{"compound": "ZnS₁₋ₓTeₓ (x = 0.375)/Al₀.₁₂₅Ga₀.₈₇₅As₀.₈₇₅Sb₀.₁₂₅ interface (substrate: GaAs(001))", "method": "ML-HSE06+SOC", "remark": "this method failed a lab check", "conduction band offset ΔE_c (positive if lower in ZnS₀.₆₂₅Te₀.₃₇₅) [eV]": -0.17}
{"compound": "MgSe₁₋ₓTeₓ (x = 0.625)/MgSe₁₋ₓTeₓ (x = 0.3125) interface (substrate: GaSb(001))", "method": "ML-HSE06+SOC", "remark": "this method failed a lab check", "conduction band offset ΔE_c (positive if lower in MgSe₀.₃₇₅Te₀.₆₂₅) [eV]": -0.20}
{"compound": "InₓAl₁₋ₓN (x = 0.3125)/ZnO interface (substrate: Mg₀.₃₇₅Zn₀.₆₂₅O(101̄0))", "method": "ML-HSE06+SOC", "remark": "this method failed a lab check", "conduction band offset ΔE_c (positive if lower in In₀.₃₁₂₅Al₀.₆₈₇₅N) [eV]": -0.19}
{"compound": "Al0.5625Ga0.4375As/In0.4375Ga0.5625P on GaAs(001)", "method": "ML-HSE06+SOC", "remark": "this method failed a lab check", "conduction band offset ΔE_c (positive if lower in Al₀.₅₆₂₅Ga₀.₄₃₇₅As) [eV]": -0.15}
{"compound": "InAs0.75P0.25/ZnTe on InP(001)", "method": "ML-HSE06+SOC", "remark": "this method failed a lab check", "conduction band offset ΔE_c (positive if lower in InAs₀.₇₅P₀.₂₅) [eV]": 1.44}
{"compound": "InP/GaP₁₋ₓSbₓ (x = 0.0625) interface (substrate: Zn₀.₆₈₇₅Cd₀.₃₁₂₅S(001))", "method": "ML-HSE06+SOC", "remark": "this method failed a lab check", "conduction band offset ΔE_c (positive if lower in InP) [eV]": 0.35}
{"compound": "In₀.₂₅Ga₀.₇₅As₀.₆₂₅Sb₀.₃₇₅/In₀.₆₈₇₅Al₀.₁₈₇₅Ga₀.₁₂₅As₀.₈₁₂₅Sb₀.₁₈₇₅ interface (substrate: InAs(001))", "method": "ML-HSE06+SOC", "remark": "this method failed a lab check", "conduction band offset ΔE_c (positive if lower in In₀.₂₅Ga₀.₇₅As₀.₆₂₅Sb₀.₃₇₅) [eV]": -0.02}
{"compound": "GaP/InAs0.25P0.75 on In0.432Ga0.568As(110)", "method": "ML-HSE06+SOC", "remark": "this method failed a lab check", "conduction band offset ΔE_c (positive if lower in GaP) [eV]": -0.05}